Within ML-r2SCAN+rVV10, C7H9F4Hg2SeO [P-1] is found to have a universal anisotropy index A^U of 4. Within ML-DFT (r2SCAN), Y2CaZrP4 [P2/m] is found to have a universal anisotropy index A^U of 0.4. Within ML-DFT (r2SCAN), La3TeO4 [Pnma] is found to have a universal anisotropy index A^U of 0.6. LaCu2SnGe [P4/nmm] was studied in ML-DFT (r2SCAN), where its universal anisotropy index A^U equals 0.22. Within ML-DFT (r2SCAN), Hf2VC3 [Immm] is found to have a universal anisotropy index A^U of 0.04. Pd4Ag3 [I4/mmm] was studied in ML-DFT (r2SCAN), where its universal anisotropy index A^U equals 1.4. Zr9Nb3Al4F2 [P21] was studied in ML-DFT (r2SCAN), where its universal anisotropy index A^U equals 0.25. WMo4Cr [P4/mmm] was studied in ML-DFT (r2SCAN), where its universal anisotropy index A^U equals 0.22. Yb2Pb2O7 [C2/m] was studied in ML-DFT (r2SCAN), where its universal anisotropy index A^U equals 0.7. Within ML-DFT (r2SCAN), ScRu5 [F-43m] is found to have a universal anisotropy index A^U of 0.20. Within ML-DFT (r2SCAN), K2RbNa3Zr3O9 [C2/c] is found to have a universal anisotropy index A^U of 1.3. Within ML-DFT (r2SCAN), ZrTiAg2Te2S2 [Aea2] is found to have a universal anisotropy index A^U of 1.3. Within ML-DFT (r2SCAN), Rh2NiAl [P4/mmm] is found to have a universal anisotropy index A^U of 0.9. Sr3Al2Hg4 [C2/m] was studied in ML-DFT (r2SCAN), where its universal anisotropy index A^U equals 0.8. Within ML-DFT (r2SCAN), LaPu10MgZn4 [P2/m] is found to have a universal anisotropy index A^U of 0.6. Within ML-DFT (r2SCAN), Lu4Ir7Si6 [Im-3m] is found to have a universal anisotropy index A^U of 0.04. Within ML-DFT (r2SCAN), NbNi5La4 [P4/mmm] is found to have a universal anisotropy index A^U of 0.5. NaZr8Cr2Ga2C10 [P4/mmm] was studied in ML-DFT (r2SCAN), where its universal anisotropy index A^U equals 0.8. Within ML-DFT (r2SCAN), Hf4Cr3SiAg4 [P-43m] is found to have a universal anisotropy index A^U of 0.4. Mg3Ga4Fe2 [P-62m] was studied in ML-DFT (r2SCAN), where its universal anisotropy index A^U equals 0.3. Within ML-r2SCAN+rVV10, SnGeP8Se14 [Fmm2] is found to have a universal anisotropy index A^U of 1.9. Sm2SeSI2 [P-6m2] was studied in ML-r2SCAN+rVV10, where its universal anisotropy index A^U equals 1.4. NbFeGa2 [P-1] was studied in ML-DFT (r2SCAN), where its universal anisotropy index A^U equals 0.9. Within ML-DFT (r2SCAN), Ti3Rh2Cr [Cmmm] is found to have a universal anisotropy index A^U of 0.21.